Properties predicted by machine learning:

ML-HSE06+D3 run on Sn₃PI₅Cl₄ [P1̄] finished: formation energy = -0.63 eV/atom
ML-r²SCAN run on Cu₆AuGa₂ [Immm] finished: formation energy = -0.03 eV/atom
ML-r²SCAN run on KNaAuBi [P2₁/m] finished: formation energy = -0.46 eV/atom
ML-r2SCANh run on CaAl2O(BO3)2 [R-3c] finished: formation energy = -3.11 eV/atom